Values estimated by a neural network.

| crystal | space group | case | functional | remark | result |
|---|---|---|---|---|---|
| Ta(110)–cubic perovskite-structured SrVO3(110) interface | - | - | ML-r2SCAN+rVV10 | this method failed a lab check | work of separation 2.8 J/m² |
| strontium cadmium molybdenum sulfide (SrCdMoS5) | Pna21 | S on the Cd site (SCd) | ML-r2SCAN+rVV10 with HSE06 band edges | further charges may be stable | transition level above valence band (+1/0) 0.6 eV |
| GaN with an a-Ti0.9Y0.1O1.95 overlayer | - | - | ML-r2SCAN with hybrid band edges | a learned potential made the glass; this method failed a lab check | electron barrier 0.7 eV |
| Be2Ge(SeO3)4 | Imm2 | at 300 K | ML-r2SCAN meta-GGA | - | isotopically pure lattice thermal conductivity 5 W/(m K) |
| BaYCuO3 | C2/c | Y migration by the vacancy mechanism, charge: 3, path: the easiest | ML-HSE06 on a learned potential's paths | - | migration barrier 2.4 eV |
| amorphous Si70P18Ti12 oxide | - | - | ML-r2SCAN+rVV10 | a learned potential made the glass | density 2.4 g/cm³ |
| aluminum germanide (Al4Ge3) | Fd-3m | - | ML-r2SCAN meta-GGA | - | estimated band gap 0.0 eV |
| amorphous Si53Y47 oxynitride with 8% N | - | - | ML-r2SCAN meta-GGA | a learned potential made the glass | estimated gap with tail states 4.1 eV |